# Surrogate-model predictions (not simulated directly)

[ML-r2SCAN+rVV10] Sr6NiTe2 (#62), (101) face: work function = 2.64 eV
[ML-r2SCAN] Y6Mg3V24InMo3 (#63), (010) face: work function = 3.25 eV
[ML-r2SCAN] CrMn3Ir12 (#123), (001) face: work function = 4.74 eV
[ML-r2SCAN] InCu2S2 (#113), (001) face: work function = 4.71 eV